Properties predicted by machine learning (not first-principles results)

With ML-HSE06, we obtain for tetragonal Rb$_{2}$Tl$_{2}$SiS$_{4}$ (space group I4cm) an electronic permittivity of 4.7.

With ML-r2SCAN, we obtain for Sc6Mn3Ni7Ga2 (space group C2/m) a bulk modulus of 116 GPa.

Calculations on orthorhombic Rb$_{2}$IrO$_{2}$F$_{4}$ (space group Pnna) with ML-r2SCAN yield a hole mass of 22 m_e.

Calculations on Fr5KCl6 (space group R3c) with ML-r²SCAN+rVV10 yield a predicted band gap of 4.9 eV.

With ML-PBEsol, we obtain for monoclinic La$_{2}$Mo$_{2}$C$_{3}$ (lanthanum molybdenum carbide) (space group C2/m) a shear modulus of 73 GPa.

Calculations on melt-quenched amorphous germanium aluminum oxynitride (Ge$_{0.7}$Al$_{0.3}$O$_{1.064}$N$_{0.524}$) with ML-r2SCAN (remark: a learned potential made the glass) yield a predicted gap with tail states of 2.8 eV.

With ML-r2SCAN, we obtain for the (0 4 1) face of orthorhombic NaGa$_{5}$Ti$_{2}$O$_{12}$ (sodium gallium titanium oxide) (space group Pbam) (from the bulk band edges) an ionization potential of 7.3 eV.

Calculations on YB$_{12}$ on ZnO(0001) with ML-r2SCAN yield an interface energy of -2.0 J/m².

Calculations on the (001) surface of Y2MoO5(O2) (space group P-1) (from the bulk band edges) with ML-r2SCAN yield an ionization potential of 7.4 eV.

Calculations on (NO)(PF6) (space group P321) with ML-r²SCAN+rVV10 yield a hole mass of 29 m_e.

With ML-r2SCAN, we obtain for Li2AcAsO (space group P3m1) an electron effective mass of 0.5 m_e.

With ML-r2SCAN, we obtain for orthorhombic HfVP (hafnium vanadium phosphide) (space group Pnma) (remark: without LO-TO splitting) a highest zone-center phonon of 411 cm-1.

Calculations on the (1 1 0) face of orthorhombic intermetallic W$_{5}$Re (space group Cmmm) with ML-r²SCAN+rVV10 yield a work function of 4.5 eV.

With ML-r2SCAN, we obtain for amorphous Al71Zr22Mo7 (remark: a learned potential made the glass) a density of 4.5 g/cm³.

With ML-HSE06, on the structure from r²SCAN+U, we obtain for CuGeO3 (space group R-3) an electronic permittivity of 2.9.

With ML-r²SCAN with hybrid band edges, we obtain for the 1L-WSe$_{2}$–a-Ti$_{0.6}$Ge$_{0.4}$O$_{2}$ interface (remark: a learned potential made the glass; this method failed a lab check) an electron barrier of 0.1 eV.

With an ML model of the study of adsorption in HSE06+D4 (starting from r²SCAN's structures), we obtain for the (2 0 -1) face of monoclinic Ti$_{2}$FeGe$_{2}$ (titanium iron germanide) (space group C2/m) an adsorption energy of O by HSE06+D4 of -1.1 eV.

With an ML model of the study of a defect (r²SCAN, against HSE06's band edges, with one trapped carrier's self-interaction removed), we obtain for a magnesium atom occupying a bismuth lattice site in orthorhombic Bi$_{2}$Al$_{4}$O$_{9}$ (bismuth aluminum oxide) (space group Pbam) (remark: further charges may be stable) a defect's formation energy in mid-gap, under the growth that favours it of 1.4 eV.

Calculations on tetragonal CaNi$_{8}$As$_{4}$ (calcium nickel arsenide) (space group I4/m) with ML-r2SCAN yield a plasma frequency of 2.9 eV.

With ML-r²SCAN+rVV10 with HSE06 band edges, we obtain for Fm-3m SnTe(110) on F-43m CdS(110) a valence offset (film less substrate) of 2.0 eV.

With an ML model of a dielectric-dependent hybrid + SOC, we obtain for Sr0.5Pb0.5SnO3/YScO3 on BiScO3(001) (remark: this method failed a lab check) an electron barrier from the first layer into the second of 2.8 eV.

With ML-r2SCAN, we obtain for La2Ti5O13 (space group C2) a formation energy of -3.5 eV/atom.

Calculations on amorphous Ba47Ga43Sb10 oxide with ML-r2SCAN (remark: a learned potential made the glass) yield a static dielectric constant of 13.

Calculations on ruthenium in nickel at 400 K with ML-r2SCAN yield a free energy of segregation to grain boundaries of -0.2 eV.